| crystal | space group | system | method | remark | result |
|---|---|---|---|---|---|
| Ta4Ga2CP | P-3m1 | - | ML-r2SCAN | - | shear modulus 106 GPa |
| Ru$_{2}$B$_{3}$ in contact with GaN (0001) | - | - | ML-r2SCAN with HSE06 band edges | this method failed a lab check | φ$_{Bn}$ 1.3 eV |
| amorphous Zn58Ge18Hf13Sn11 oxide | - | - | ML-r2SCAN+rVV10 | a learned potential made the glass | density ρ 6.2 g/cm^3 |
| Hf4ZrNO2 | Cm | - | ML-r2SCAN, quasi-harmonic to first order | - | mean linear thermal expansion coefficient at 300 K from r2SCAN 7 10⁻⁶/K |
| GaRh$_{3}$O$_{6}$ | P$\bar{1}$ | - | ML-r2SCAN | - | estimated band gap 0.8 eV |
| amorphous Si52Se48 | - | - | ML-r2SCAN with HSE06's shift | a learned potential made the glass; this method failed a lab check | estimated E$_{g}$ (Tauc) 1.9 eV |
| MgCoGe | P2$_{1}$/c | (001) surface plane | ML-r2SCAN | - | WF 3.9 eV |
| rhombohedral AlBi2O6Y | #146 | Al and Bi on each other's sites, charge: 0 | ML-r2SCAN | - | energy cost of swapping two nearby atoms 2.5 eV |
| Pd(001) on SrSnO3(001) (orthorhombic perovskite structure) | - | - | ML-r2SCAN+rVV10 with HSE06 band edges | - | φ$_{Bn}$ 0.8 eV |
| NaNb$_{0.75}$Sb$_{0.25}$O$_{3}$/BiGa$_{0.25}$Sc$_{0.75}$O$_{3}$ interface, pseudomorphic on Ca$_{0.5}$Pb$_{0.5}$Sn$_{0.5}$Ti$_{0.5}$O$_{3}$(001) | - | - | an ML model of a dielectric-dependent hybrid + spin-orbit coupling | this method failed a lab check | conduction band offset of the second layer with respect to the first layer 1.0 eV |
| Mo$_{2}$Ag$_{3}$AlGe$_{4}$ | P$\bar{3}$m1 | - | ML-r2SCAN | - | free-carrier plasma frequency 3.3 eV |
| crystalline HfNiN2 on amorphous HfO2 | - | - | ML-r2SCAN | a learned potential made the glass; this method failed a lab check | effective gate work function φ$_{m}$,eff 4.0 eV |
| cubic CaH6Pt | #216 | (2 1 0) surface plane, from the bulk band edges | ML-HSE06 | - | ionization potential 7.0 eV |
| In$_{0.1875}$Al$_{0.75}$Ga$_{0.0625}$As$_{0.1875}$P$_{0.8125}$/AlAs$_{0.9375}$Sb$_{0.0625}$ interface, pseudomorphic on AlAs$_{0.625}$P$_{0.375}$(001) | - | - | ML-HSE06 + spin-orbit coupling | this method failed a lab check | conduction band offset of the second layer with respect to the first layer 0.0 eV |
| LaSbS$_{3}$ | P2$_{1}$/m | sulfur vacancy migration, ion charge: -2, path: the easiest | ML-r2SCAN+rVV10 on a learned potential's paths | - | diffusion energy barrier 0.6 eV |
| Zn$_{0.5}$Cd$_{0.5}$Se$_{0.9375}$Te$_{0.0625}$/In$_{0.125}$Al$_{0.75}$Ga$_{0.125}$As$_{0.6875}$Sb$_{0.3125}$ interface, pseudomorphic on InAs(110) | - | - | ML-HSE06 + spin-orbit coupling | this method failed a lab check | valence band offset of the first layer with respect to the second layer -0.8 eV |
| bilayer TiOBr2 | - | - | ML-r2SCAN+rVV10 | this method failed a lab check | W$_{sep}$ 0.21 J/m² |
| HgBe$_{4}$Te$_{5}$ | I$\bar{4}$ | - | ML-r2SCAN | - | electronic contribution to the dielectric constant from r2SCAN 7.8 |
| CaBi3CO3 | Pmmm | - | ML-r2SCAN | - | estimated band gap 0.0 eV |
| monolayer SnS on 1T-TaS2 | - | - | ML-r2SCAN+rVV10 with HSE06 band edges | this method failed a lab check | φ$_{Bn}$ 1.8 eV |
| Ag$_{2}$HgGeS$_{4}$ | Pc | (010) surface plane | ML-r2SCAN | - | ionization potential 5.9 eV |
| Y$_{2}$ScSn$_{3}$Mo$_{12}$N$_{6}$ | R3m | - | ML-r2SCAN | - | shear modulus 99 GPa |
| YIr on diamond(001) | - | - | ML-r2SCAN | - | specific interface energy γ$_{i}$ 3.2 J/m² |
| amorphous 74Al$_{2}$O$_{3}$–17Ta$_{2}$O$_{5}$–9La$_{2}$O$_{3}$ (mol%) | - | - | ML-r2SCAN with HSE06's shift | a learned potential made the glass; this method failed a lab check | estimated E$_{g}$ (Tauc) 5.3 eV |
| Mg$_{3}$Sc$_{8}$Be$_{12}$Ga$_{2}$N$_{20}$ | C2 | - | ML-r2SCAN | - | shear modulus 152 GPa |
| Zr$_{2}$MnZn$_{3}$ | R$\bar{3}$m | - | ML-r2SCAN | - | free-carrier plasma frequency 2.9 eV |
| β-Al$_{0.5}$In$_{0.5}$GaO$_{3}$/β-Al$_{0.25}$In$_{0.5}$Ga$_{1.25}$O$_{3}$ interface, pseudomorphic on β-In$_{0.25}$Ga$_{1.75}$O$_{3}$($\bar{2}$01) | - | - | an ML model of a dielectric-dependent hybrid + spin-orbit coupling | this method failed a lab check | conduction band offset of the second layer with respect to the first layer -0.1 eV |
| amorphous Si76H18Co6 at 2.339 g/cm³ | - | - | ML-r2SCAN+rVV10 | a learned potential made the glass | energy of formation 0.2 eV per atom |
| Na$_{2}$Al$_{2}$NbS$_{4}$ | P2$_{1}$/m | - | ML-r2SCAN+rVV10 | - | bulk modulus K 48 GPa |
| Cl dissolved in Co (hcp) at 500 K | - | - | ML-r2SCAN | - | ΔG$_{seg}$ at grain boundaries -1.1 eV |
| IrSn in contact with 6H-SiC (000$\bar{1}$) | - | - | ML-r2SCAN with HSE06 band edges | this method failed a lab check | φ$_{Bn}$ 1.2 eV |
| argyrodite Ag$_{8}$GeS$_{6}$ | - | H$_\text{i}$ defect | ML-r2SCAN with HSE06 band edges | further charges may be stable | transition level ε(+/0) measured from the VBM 1.5 eV |